Machine-learning estimates for known or invented materials.

ML-r2SCAN predicts that the (0001) surface of Li12Cd6Ag [R-3] has a surface energy γ of 0.6 J/m^2.

ML-r2SCAN predicts that the (100) surface of AgCs2SbSe4 [I-4] has a surface energy γ of 0.2 J/m^2.

ML-r2SCAN gives the (12-2) surface of AlPdCa2O6 [P21/c] a surface energy γ of 1.3 J/m^2.

ML-r2SCAN+rVV10 gives the (001) surface of Ga2PtTe4 [P21/m] a surface energy γ of 0.2 J/m^2.

ML-r2SCAN gives the (111) surface of AgNb3Zr4C4 [Pbcm] a surface energy γ of 2.2 J/m^2.

ML-r2SCAN gives the (111) surface of Ru3AuN [Pm-3m] a surface energy γ of 1.9 J/m^2.

ML-r2SCAN gives the (131) surface of Fe2La2Si2C [C2/m] a surface energy γ of 1.3 J/m^2.

ML-r2SCAN predicts that the (100) surface of Cr3Mo5 [Im-3m] has a surface energy γ of 3.1 J/m^2.